Surrogate-model predictions

{"formula": "B2 PrCd (110)/monoclinic Sr2Ru3O10 (100) interface", "xc": "ML-predicted r2SCAN+rVV10", "work of interfacial separation [J/m2]": 3.8}
{"formula": "orthorhombic TiSi (001)/tetragonal SrAu2O4 (112) interface", "xc": "ML-predicted r2SCAN+rVV10", "remark": "this method failed a lab check: work of separation", "work of interfacial separation [J/m2]": 3.64}
{"formula": "face-centered cubic Al (110)/tetragonal MnAl (001) interface", "xc": "ML-predicted r2SCAN+rVV10", "work of interfacial separation [J/m2]": 3.28}
{"formula": "orthorhombic PtSi (100)/orthorhombic Mo2C (101) interface", "xc": "ML-predicted r2SCAN+rVV10", "work of interfacial separation [J/m2]": 4.06}
{"formula": "I4/mcm CoSn2(100) on Pmn21 WTe2(001)", "xc": "ML-predicted r2SCAN+rVV10", "work of interfacial separation [J/m2]": 0.46}
{"formula": "Pnma FeB(210) on C2/m CoGe(001)", "xc": "ML-predicted r2SCAN+rVV10", "work of interfacial separation [J/m2]": 3.48}
{"formula": "cubic CsBr (110)/zinc-blende BN (110) interface", "xc": "ML-predicted r2SCAN+rVV10", "work of interfacial separation [J/m2]": 0.28}
{"formula": "Ti(0001) on LiGaO2(100) (β-NaFeO2 structure)", "xc": "ML-predicted r2SCAN+rVV10", "remark": "this method failed a lab check: a work of adhesion's change between two substrates", "work of separation (WoS) [J/m2]": 3.02}
{"formula": "orthorhombic ZrSi (001)/orthorhombic Nb3B4 (001) interface", "xc": "ML-predicted r2SCAN+rVV10", "work of interfacial separation [J/m2]": 3.36}
{"formula": "Fe2P-type Pd2Si (11-21)/face-centered cubic Pb (100) interface", "xc": "ML-predicted r2SCAN+rVV10", "work of interfacial separation [J/m2]": 1.54}
{"formula": "face-centered cubic Pd (100)/tetragonal PdHg (111) interface", "xc": "ML-predicted r2SCAN+rVV10", "work of interfacial separation [J/m2]": 2.88}
{"formula": "NiAl (110) in contact with Ga2O3 (11−20) (corundum structure)", "xc": "ML-predicted r2SCAN+rVV10", "remark": "this method failed a lab check: a work of adhesion's change between two substrates", "work of separation (WoS) [J/m2]": 1.61}
{"formula": "C2/m TaAs2(20-1) on P-3m1 Sm2O2S(0001)", "xc": "ML-predicted r2SCAN+rVV10", "remark": "this method failed a lab check: work of separation", "work of interfacial separation [J/m2]": 0.97}
{"formula": "Pb(001) on ZnF2(100) (rutile structure)", "xc": "ML-predicted r2SCAN+rVV10", "remark": "this method has passed no lab check, and failed one on pairs that react", "work of separation (WoS) [J/m2]": 0.39}
{"formula": "Mg (0001) in contact with MoB (112) (α-MoB type)", "xc": "ML-predicted r2SCAN+rVV10", "remark": "this method has passed no lab check, and failed one on pairs that react", "work of separation (WoS) [J/m2]": 2.44}
{"formula": "face-centered cubic Al (110)/face-centered cubic Pd (110) interface", "xc": "ML-predicted r2SCAN+rVV10", "work of interfacial separation [J/m2]": 5.9}
{"formula": "rutile-type CoF2 (100)/trigonal Si3N4 (10-10) interface", "xc": "ML-predicted r2SCAN+rVV10", "work of interfacial separation [J/m2]": 1.86}
{"formula": "I-4 ZnAl2Se4(100) on R-3 La4Ti3O12(10-14)", "xc": "ML-predicted r2SCAN+rVV10", "work of interfacial separation [J/m2]": 0.87}
{"formula": "tetragonal ZnF2 (110)/tetragonal Sr4P2O (110) interface", "xc": "ML-predicted r2SCAN+rVV10", "work of interfacial separation [J/m2]": 0.79}
{"formula": "Fddd SrN6(011) on Fm-3m PbS(110)", "xc": "ML-predicted r2SCAN+rVV10", "work of interfacial separation [J/m2]": 0.51}
{"formula": "hexagonal Hf5Ge3 (10-10)/bcc Cs (110) interface", "xc": "ML-predicted r2SCAN+rVV10", "work of interfacial separation [J/m2]": 0.87}
{"formula": "RuAl (110) in contact with ZnTiO3 (10−14) (ilmenite type)", "xc": "ML-predicted r2SCAN+rVV10", "remark": "this method failed a lab check: a work of adhesion's change between two substrates", "work of separation (WoS) [J/m2]": 1.69}
{"formula": "hexagonal Cd (10-11)/tetragonal Sr4As2O (101) interface", "xc": "ML-predicted r2SCAN+rVV10", "remark": "this method failed a lab check: work of separation", "work of interfacial separation [J/m2]": 1.07}
{"formula": "cubic ThN (111)/orthorhombic BaZnOS (010) interface", "xc": "ML-predicted r2SCAN+rVV10", "remark": "this method failed a lab check: work of separation", "work of interfacial separation [J/m2]": 1.05}